# Predictions of a model fitted to DFT for materials that may not exist (not first-principles results)

Calculations on AgCuCoF6 (space group C2/c) with ML-r2SCAN+U and HSE06 yield a total infrared intensity of 1937 km/mol.
With ML-r2SCAN and PBEsol+U, we obtain for YZr4O9 (space group P1) a total infrared intensity of 18529 km/mol.
Calculations on Ga2Ag2CS6 (space group Cm) with ML-r2SCAN yield a total infrared intensity of 3211 km/mol.
Calculations on InAsO3 (space group R3m) with ML-r2SCAN yield a total infrared intensity of 3146 km/mol.
With ML-r2SCAN+U and HSE06, we obtain for Cr2AuO4 (space group I4_1/a) a total infrared intensity of 4710 km/mol.
Calculations on Co2Hf3O8 (space group P6_3mc) with ML-r2SCAN+U and HSE06 yield a total infrared intensity of 11197 km/mol.
With ML-r2SCAN, we obtain for HfCr3SnS4O5 (space group Cmmm) a total infrared intensity of 10546 km/mol.
With ML-r2SCAN, we obtain for Mg3Ag3AsP2 (space group P6_3/mmc) a total infrared intensity of 4662 km/mol.
With ML-r2SCAN+U and HSE06, we obtain for CrMoSiO6 (space group P42nm) a total infrared intensity of 12558 km/mol.
Calculations on SbZrF6 (space group P-1) with ML-r2SCAN+U and HSE06 yield a total infrared intensity of 4024 km/mol.
Calculations on FrMnF3 (space group Pm-3m) with ML-r2SCAN+U and HSE06 yield a total infrared intensity of 1172 km/mol.
Calculations on CdIn2S4 (space group P-42m) with ML-r2SCAN+rVV10 and r2SCAN yield a total infrared intensity of 2054 km/mol.
With ML-r2SCAN, we obtain for ScTaGe2O8 (space group I-4m2) a total infrared intensity of 12862 km/mol.
With ML-r2SCAN and PBEsol+U, we obtain for TaAuCr2Se4 (space group Fddd) a total infrared intensity of 817 km/mol.
Calculations on BaRa3Al8Ga2Sb6O28 (space group P-1) with ML-r2SCAN yield a total infrared intensity of 21960 km/mol.
With ML-r2SCAN+U and HSE06, we obtain for Na2TiGa4SeO17 (space group P-4) a total infrared intensity of 14190 km/mol.
Calculations on MgGaAlO4 (space group Imma) with ML-r2SCAN yield a total infrared intensity of 4700 km/mol.
Calculations on Mg(BrO3)(OH) (space group Pnma) with ML-r2SCAN+rVV10 and HSE06 yield a total infrared intensity of 3006 km/mol.
Calculations on LiTbO2 (space group P2_1/c) with ML-r2SCAN yield a total infrared intensity of 2702 km/mol.
Calculations on K6Zn12BAs8P3 (space group P-1) with ML-r2SCAN+rVV10 and r2SCAN yield a total infrared intensity of 5915 km/mol.
With ML-r2SCAN, we obtain for LaPIrO4 (space group P2) a total infrared intensity of 6600 km/mol.
With ML-r2SCAN, we obtain for Ca2AlGa4CuSe10 (space group P-1) a total infrared intensity of 4244 km/mol.
Calculations on Er2ScB9O18 (space group Cmcm) with ML-r2SCAN yield a total infrared intensity of 29123 km/mol.
With ML-r2SCAN+U and HSE06, we obtain for Sr2MnLa2O7 (space group P-42_1m) a total infrared intensity of 11377 km/mol.
With ML-r2SCAN, we obtain for AsV2O7 (space group P1) a total infrared intensity of 12721 km/mol.
Calculations on AgAuF4 (space group I4/mcm) with ML-r2SCAN yield a total infrared intensity of 764 km/mol.
With ML-r2SCAN, we obtain for BiAlF6 (space group R-3) a total infrared intensity of 3378 km/mol.
Calculations on Ba3LiRhO6 (space group R-3c) with ML-PBEsol+U yield a total infrared intensity of 8507 km/mol.
Calculations on Cs3Sb2Br9 (space group P-3m1) with ML-r2SCAN+rVV10 and r2SCAN yield a total infrared intensity of 2085 km/mol.
With ML-r2SCAN+U and HSE06, we obtain for Ba4PdSn3O12 (space group Im-3m) a total infrared intensity of 18833 km/mol.
With ML-r2SCAN and HSE06, we obtain for EuY3Si2S2O8 (space group P2_12_12_1) a total infrared intensity of 13448 km/mol.
Calculations on RaP2O6 (space group P6_3/mcm) with ML-r2SCAN yield a total infrared intensity of 6894 km/mol.